Values estimated by a neural network for materials that may not exist (not first-principles results).

Calculations on PaAg₇Ge₇Br₂₄Cl (P1̄) with ML-r²SCAN+rVV10 yield a lattice vibrational free energy at 600 K of -256 meV/atom.
Calculations on YbCeAl₂Cu₂ (P6₃/mmc) with ML-r2SCAN meta-GGA yield a lattice vibrational free energy at 600 K of -181 meV/atom.
With ML-r2SCAN meta-GGA, we obtain for PtBaF₆ (R3̄) a lattice vibrational free energy at 600 K of -104 meV/atom.
With ML-r2SCAN meta-GGA, we obtain for EuMnSbF (P4/nmm) a lattice vibrational free energy at 600 K of -180 meV/atom.